These notes report only estimates from a machine-learned model of what the named methods would give, not calculations or measurements. Some random noise has been added.

Estimated relaxed film-substrate work of separation for Mo(110) on La2O3(0001) with oxygen at a dose of 6.5e14 cm^-2 between them (remark: this method failed a lab check: a work of adhesion's change between two substrates) (ML-r2SCAN+rVV10): 1.8 J/m².
Property: binding energy (positive if they attract) (between neutral defects); system: the nitrogen-boron pair (N(Ge)–B(Si)) in zinc-blende SiGe (an ordered alloy); ML-HSE06 value: 1.3 eV.
For Br on O's site next to Te on O's site in ZrSiO4 (I41/amd), ML-HSE06 gives the binding energy (positive if they attract) (between neutral defects) as about -0.50 eV.
Entry for the strontium–phosphorus complex (Sr_Ga–P_Ga) in indium gallium zinc oxide (InGaZnO4) (P2/m, compositionally ordered alloy): ML-HSE06 pair binding energy (energy cost of separating the pair) for neutral defects = 3.45 eV.
What does ML-HSE06 give for the binding energy Eb for neutral pair from neutral constituents (positive means attraction) of the Cl_i–Ag_La pair in hexagonal La2O3? 0.6 eV.
System: an overlayer of K(110) on MoC(10-11) with a sheet density of 5.0e14 fluorine atoms per cm² at the buried interface (remark: this method has passed no lab check, and failed one on pairs that react); functional: ML-r2SCAN+rVV10; relaxed film-substrate work of separation: about 0.7 J/m².
Density functional theory with ML-HSE06 puts the binding energy (positive if they attract) (between neutral defects) for the O–Pd complex (O_P–Pd_i) in zinc-blende gallium phosphide (#216) at 0.8 eV.
The value we adopt for the ML-r2SCAN+rVV10 film-substrate work of separation (including relaxation, with the impurity remaining on the surface where it is more stable) of the Cu(111)/B-terminated MgB2(10-14) interface after the addition of carbon at an areal density of 6.8 nm^-2 (remark: this method has passed no lab check, and failed one on pairs that react) is 1.7 J/m².
For reference, the ML-HSE06 interstitial trapping energy for the dopant-decorated vacancy In2V in Si-I with the Hf_i defect attached (remark: all defects neutral) is 2.2 eV.
The predicted relaxed separation energy per unit area for Mo(110) in contact with LaScO3(010) across an interface containing 12.2 nitrogen atoms per square nanometre (remark: this method failed a lab check: a work of adhesion's change between two substrates), using ML-r2SCAN+rVV10, is 0.99 J/m².
ML-r²SCAN relaxed separation work (lower of the values for leaving the impurity on the film or on the substrate) for the interface between In(101) and TiSi(001) containing hydrogen at a dose of 6.8e14 cm^-2 (remark: not checked against measurements): about 1.1 J/m².
Based on ML-HSE06, the E_b (neutral defects, positive = bound) for the iron-gold pair (Fe_i–Au_i) in germanium is estimated at 0.9 eV.
